Estimated by a model fitted to DFT

formula  functional  work per unit area to separate the interface into two free surfaces [J m⁻²]
Gd3BiO3(100) grown on NdOCl(001)  ML-predicted r2SCAN+rVV10  0.73